Every entry in this file is a machine-learned estimate of what the listed functional would return, not a calculated or measured result. Some random noise has been added.

We report the estimated HSE06 pair dissociation energy (energy needed to split the neutral pair into isolated neutral defects) for the nearest-neighbour pair of a substitutional Bi atom and one S atom in an interstitial position in C (Fd-3m) as about 2.8 eV.
For a pair of adjacent defects in monolayer MoSe2 comprising S occupying one Se site and Cl on the Se sublattice, the estimated HSE06 pair binding energy (energy of the isolated neutral defects minus that of the neutral pair) is about 0.8 eV.
When the 1NN complex of S occupying one N site with the Na-on-B substitution in cubic BN (remark: all defects neutral) is treated with estimated HSE06, the pairwise binding energy is 4.78 eV.
With the estimated HSE06 functional, the pair stabilization energy (energy saved by combining two neutral defects into a neutral complex) for a complex of a single Ag atom replacing Ga and vanadium at an interstitial site at nearest-neighbour separation in zinc-blende GaSb works out to 1.61 eV.
The estimated HSE06 neutral-pair binding energy (positive when the pair is more stable than its separate neutral parts) for CaF2 (Fm-3m) with an empty F lattice site sitting right next to the B_Ca substitutional defect is 0.34 eV.
Q: What is the estimated HSE06 defect-pair binding energy (all species neutral, positive for attraction) for the 1NN complex of Bi occupying one Zn site with H substituting for O in wurtzite ZnO? A: 1.5 eV.
According to estimated HSE06, the binding energy (separated minus paired, all defects neutral) for an empty Ga lattice site with a single Ag interstitial as its nearest neighbour in zinc-blende GaSb equals 2.7 eV.
This section concerns the 1NN complex of Cd at a site normally held by Be with one O atom in an interstitial position in BeO (P63mc) (remark: all defects neutral), whose binding energy in estimated HSE06 is about 1.3 eV.
What does estimated HSE06 give for the pairwise binding energy of the 1NN complex of one F atom in place of a host C atom with a single Mn interstitial in 3C-SiC (remark: all defects neutral)? about 3.3 eV.
This section concerns one S atom in place of a host O atom in the first coordination shell of Hf substituting for Sn in SnO (P4/nmm), whose pair binding strength (energy by which the neutral pair lies below its separate neutral constituents) in estimated HSE06 is 0.24 eV.
For a pair of adjacent defects in orthorhombic Si2N2O comprising the Co_i defect and a vacancy on the O sublattice, the estimated HSE06 neutral-pair binding energy (positive when the pair is more stable than its separate neutral parts) is 2.9 eV.
When the Nb_Si substitutional defect directly beside interstitial F in SiC (P63mc) is treated with estimated HSE06, the defect-pair binding energy (all species neutral, positive for attraction) is 3.6 eV.
For a defect pair in ZnTe with one Ag atom in an interstitial position next to the Zn interstitial (remark: all defects neutral), the estimated HSE06 defect-pair binding energy is 0.37 eV.
We report the estimated HSE06 neutral-pair binding energy (positive when the pair is more stable than its separate neutral parts) for the nearest-neighbour pair of one Ni atom in an interstitial position and substitutional Cu on the Ge site in rutile GeO2 as 3.9 eV.
The estimated HSE06 pair binding strength (energy by which the neutral pair lies below its separate neutral constituents) for Cu2O containing an interstitial Li atom and the C_i defect as nearest neighbours is 1.9 eV.
Here the binding energy (drop in energy from two distant neutral defects to one neutral pair) for tetragonal SrTiO3 with an empty Sr lattice site sitting right next to one Sc atom in an interstitial position is given by estimated HSE06 as 7.3 eV.
With exchange and correlation described by estimated HSE06, the binding energy for the 1NN complex of C occupying one Hf site with one Sn atom in place of a host Hf atom in HfO2 (Pca21) (remark: all defects neutral) is 0.3 eV.
